Rough figures, taken from calculations and perturbed at random.

The approximate r²SCAN+rVV10 with HSE06 band edges value of the CBM of the film relative to the substrate for a RbTbSe2(10-11)/Si(100) junction (remark: 4f levels left out) is about 0.3 eV.
Result for Al migration by the vacancy mechanism in Au (Fm-3m, fcc, on Au's site, paired with a vacancy of Au), approximate DFT (r2SCAN) level, energy of the highest-lying transition state in which the impurity atom moves: 0.5 eV.
In this work, the complex binding energy (La_Al× + V_O′ -> (La_Al–V_O)′, > 0 is attractive) for the V_O-La_Al associate in alpha-Al2O3 at the approximate hybrid DFT (HSE06) level is about 2.23 eV.
For the site energy w.r.t. the main interface site (substitutional, 1st Si atomic layer) for Sb substituting for Ge or Si at the Ge/Si(111) heterointerface (sheet concentration of 1.95×10¹⁴ atoms/cm²), the approximate DFT (r2SCAN) value is about 0.02 eV.
Method: approximate HSE06 + SOC; property: CBM of the second layer relative to the first layer; structure: AlAs/InxGa1−xP (x = 0.5625) (substrate: GaAs(001)); value: -0.04 eV.
Approximate hybrid DFT (HSE06) | interstitial fluorine at the interface of Si0.75Ge0.25 grown on (110)-oriented silicon (sheet concentration of 1.19×10¹⁴ atoms/cm²) (remark: the alloy is an ordered stand-in) | E(impurity at interface) − E(impurity in bulk Si) | about 0.0 eV
As for the Y_La-Ge_La associate in hexagonal La2O3, the complex binding energy (neutral pair from neutral constituents, > 0 is attractive) with approximate hybrid DFT (HSE06) comes out at about 0.08 eV.
We consider a Σ13(510) Mo grain boundary with O and C at interstitial sites 1 and 3, respectively, for which the approximate DFT (r2SCAN) mean segregation energy ΔE_seg per point defect is -1.4 eV.
For substitutional Tl on Ge or Si sites at the Si0.5Ge0.5/Si(110) interface (sheet concentration of 1.19×10¹⁴ atoms/cm²) (remark: the alloy is an ordered stand-in), the interface segregation energy with respect to a bulk-like site in Si0.5Ge0.5 at the approximate DFT (r2SCAN) level of theory is -0.07 eV.
The approximate r²SCAN+rVV10 with HSE06 band edges data give the CBM of the film relative to the substrate for a FeAs2(001)/CaSnF6(01-12) junction as -0.31 eV.
Note on Ag in Pt at 500 K: strongest segregation energy with approximate DFT (r2SCAN) is about -0.49 eV.
The predicted site energy w.r.t. the main interface site (substitutional, bulk-like Ge) for GaAs on Ge(110) with Se incorporated on Ge sites at the interface (sheet concentration of 1.46×10¹⁴ atoms/cm²), using approximate DFT (r2SCAN), is about 0.34 eV.
According to approximate DFT (r2SCAN), the migration barrier in all three dimensions for N migration by the vacancy mechanism in SiC (F-43m, 3C, on Si's site, paired with a vacancy of Si, charge +1, unpaired electrons: 2) (remark: In r2SCAN a form with the empty site further from the guest, or the host further rearranged, lies up to 0.4 eV below the lowest compact form; In r2SCAN the search met a form with two or more host atoms on other elements' sites, 6.0 eV under the path's top; The r2SCAN search in 128 sites also met a path whose top is at only about 4.5 eV) equals about 5.80 eV.
The approximate r²SCAN+rVV10 functional places the work of separation (WoS) for Pna21 ZnGeN2(010) on Fd-3m C(100) at 4.20 J/m^2.
